To the reader: each result here is what a machine-learned model estimates the named functional would give, not a calculation or measurement. Some random noise has been added.

Turning to iron on the silicon site neighboring vanadium on the germanium site in zinc-blende GeSi (alloy with ordered site occupancy), the surrogate hybrid DFT (HSE06) binding energy (positive if they attract) (between neutral defects) amounts to 2.87 eV.
Surrogate hybrid DFT (HSE06) pair binding energy (neutral defects, > 0 is attractive) for interstitial B next to interstitial Pt in β-Ga2O3 (C2/m): about 1.1 eV.
Estimated binding energy (positive if they attract) (between neutral defects) for a sulfur–sodium defect pair (S_As–Na_i) in B3 aluminium arsenide (surrogate hybrid DFT (HSE06)): 0.5 eV.
The surrogate DFT (r2SCAN) functional places the dopant segregation energy (best interface site relative to the semiconductor interior, negative if the interface is preferred) for the strontium monosilicide (relaxed from COD 1538529)/silicon (110) heterointerface hosting nitrogen substituting for Si (remark: an idealized interface) at about -2.4 eV.
Within surrogate r2SCAN+rVV10, the work of separation (relaxed, with the impurity staying on whichever surface gives the lower energy) for copper (001)/molybdenum monoboride (112) (α-MoB structure) with chlorine at a dose of 9.1e14 cm^-2 between film and substrate (remark: this method has passed no lab check, and failed one on pairs that react) comes to 1.2 J m-2.
The surrogate hybrid DFT (HSE06) prediction for the E$_b$ (neutral defects, positive if bound) of Pd on Ga's site next to interstitial Nb in β-Ga2O3 (C2/m) is 3.60 eV.
Surrogate DFT (r2SCAN) | the boron interstitial at the silicon (111) face beneath a layer of copper (remark: an idealized interface) | energy of segregation (dopant at the optimal interface site minus dopant in the semiconductor) | -2.4 eV
For YPd₃ on germanium (001) with the C_Ge substitutional defect at the interface (remark: an idealized interface), surrogate DFT (r2SCAN) gives the segregation energy as about 0.8 eV.
Method: surrogate DFT (r2SCAN); property: interfacial dopant segregation energy; structure: the lithium interstitial at the junction of Nb₃Rh (relaxed from COD 1538197) and silicon (001) (remark: an idealized interface); value: -0.3 eV.
For rhodium (001)/scandium phosphate (100) (zircon structure) with oxygen at a dose of 5.3e14 cm^-2 between film and substrate (remark: this method failed a lab check: a work of adhesion's change between two substrates), the relaxed separation work (lower of the values for leaving the impurity on the film or on the substrate) at the surrogate r2SCAN+rVV10 level of theory is 0.9 J m-2.
Based on surrogate hybrid DFT (HSE06), the pair binding energy (positive = bound) for neutral pair from neutral constituents for an Au–Cd defect pair (Au_{Si}–Cd_{Ge}) in zinc-blende SiGe (an ordered alloy) is estimated at 1.1 eV.
The entry for the silver (111)/Ta-terminated tantalum nitride (101̄2) (tungsten carbide structure) interface after the addition of 3.5 atoms of manganese per square nanometre (remark: not checked against measurements) records the surrogate DFT (r2SCAN) impurity-modified work of separation as 2.4 J m-2.
